Machine-learning estimates, not calculations

{"compound": "3C-SiC", "system": "interstitial H next to an extra, interstitial Li atom", "method": "ML-HSE06", "binding energy with pair and constituents neutral [eV]": 1.95}
{"compound": "monoclinic HfO2", "space_group": "P21/c", "system": "Mn on Hf's site next to Y on Hf's site", "method": "ML-HSE06", "reaction energy gain for Mn_Hf(0) + Y_Hf(-1) → Mn_Hf–Y_Hf(-1) [eV]": 0.16}
{"compound": "In0.5Ga0.5As, with In and Ga in alternate (001) planes (the real alloy is mostly random)", "system": "complex of a Si_Ga substitution and a lithium interstitial", "method": "ML-HSE06", "binding energy (positive if they attract) (between neutral defects) [eV]": -0.37}
{"compound": "HfZrO4", "space_group": "Pc", "system": "one La atom in place of a host Zr atom adjacent to a single C interstitial, an ordered alloy", "method": "ML-predicted HSE06", "binding energy (positive if they attract) (La_Zr(-1) + C_i(-2) → La_Zr–C_i(-3)) [eV]": 0.17}
{"compound": "wurtzite AlN", "system": "In on Al's site next to a vacancy of Al", "method": "ML-HSE06", "complex binding energy with E_F at mid-gap [eV]": 0.16}
{"compound": "diamond cubic Si", "space_group": "Fd-3m", "system": "nearest-neighbor pair of a N_i interstitial and F in place of one Si atom", "method": "estimated HSE06", "remark": "shallow levels aren't counted", "thermodynamic +1/0 level above the valence band [eV]": 0.74}
{"compound": "α-quartz GeO2", "space_group": "P3121", "system": "vacant Ge site immediately neighbouring substitutional Ti on the Ge site", "method": "estimated HSE06", "pair binding energy at total charge +1 [eV]": 1.95}
{"compound": "cubic diamond (C)", "system": "K substituting for C paired with N at a site normally held by C at nearest-neighbour distance", "method": "ML-predicted HSE06", "fixed-charge binding energy (q = 0) [eV]": 4.56}
{"compound": "Al2O3", "space_group": "R-3c", "system": "As_O bound to a nearest-neighbour O vacancy carrying total charge +1, corundum", "method": "ML-estimated HSE06", "energy barrier for diffusion (excluding formation) [eV]": 3.07}
{"compound": "GaSb", "space_group": "F-43m", "system": "Co in interstitial configuration [+1], zinc-blende", "method": "ML-estimated HSE06", "migration energy [eV]": 0.43}
{"compound": "zinc-blende GaAs", "system": "Na on Ga's site next to Y on Ga's site", "method": "estimated HSE06", "neutral-state association energy [eV]": 0.15}
{"compound": "rutile TiO2", "system": "Mn substituting for Ti in the first coordination shell of Hf at a site normally held by Ti", "method": "ML-HSE06", "remark": "shallow levels aren't counted", "thermodynamic +2/+1 level above the valence band [eV]": 0.37}
{"compound": "β-Si3N4", "system": "nearest-neighbour pair of one Zr atom in place of a host Si atom and Mg substituting for Si", "method": "ML-HSE06", "neutral-state association energy [eV]": 0.55}
{"compound": "MgO", "space_group": "Fm-3m", "system": "first-neighbour pair formed by a single Co interstitial and Sc occupying one Mg site", "method": "estimated HSE06", "remark": "shallow levels aren't counted", "ε(+4/+3) referenced to the valence band edge [eV]": 0.43}
{"compound": "rutile SnO2", "system": "-1 state of substitutional Mn on the Sn sublattice diffusing with a Sn vacancy", "method": "estimated r2SCAN", "rate-limiting migration barrier [eV]": 3.14}
{"compound": "hexagonal La2O3", "space_group": "P-3m1", "system": "nearest-neighbor pair of interstitial cobalt and zirconium on the lanthanum site", "method": "ML-predicted HSE06", "energy released by the reaction Zr_La(+1) + Co_i(0) → Zr_La–Co_i(+1) [eV]": 0.44}
{"compound": "wurtzite GaN", "system": "Na on Ga's site next to interstitial Li", "method": "surrogate HSE06", "remark": "shallow levels aren't counted", "transition level above valence band (0/-1) [eV]": 0.62}
{"compound": "cubic Sc2O3", "space_group": "Ia-3", "system": "Zr_Sc-K_i pair", "method": "ML-predicted HSE06", "remark": "shallow levels aren't counted", "0/-1 thermodynamic level (from VBM) [eV]": 5.67}
{"compound": "bulk hexagonal BN", "system": "0 state of Ru in interstitial configuration", "method": "ML-predicted HSE06", "migration enthalpy [eV]": 0.32}
{"compound": "α-quartz SiO2", "system": "nearest-neighbour pair of Ga substituting for Si and a single Zn atom replacing Si", "method": "estimated HSE06", "remark": "shallow levels aren't counted", "ε(+1/0) referenced to the valence band edge [eV]": 0.39}
{"compound": "wurtzite ZnO", "system": "substitutional Fe on the Zn sublattice paired with Li on the Zn site", "method": "ML-HSE06", "binding energy associated with Fe_Zn(+1) + Li_Zn(0) → Fe_Zn–Li_Zn(+1) [eV]": 0.9}
{"compound": "zinc-blende ZnTe", "system": "nearest-neighbor pair of an O_Te substitution and gallium at a tellurium site", "method": "estimated HSE06", "remark": "shallow levels aren't counted", "+1/0 level relative to the VBM [eV]": 0.29}
{"compound": "tetragonal SrTiO3", "system": "nearest-neighbour configuration of Lu occupying one Sr site and the Ta-on-Ti substitution", "method": "surrogate HSE06", "binding energy (positive if they attract) (between neutral defects) [eV]": -0.14}
{"compound": "zircon, ZrSiO4", "system": "substitutional In on the Zr site in the first coordination shell of B on the Zr sublattice", "method": "estimated HSE06", "fixed-charge binding energy (q = -2) [eV]": -0.07}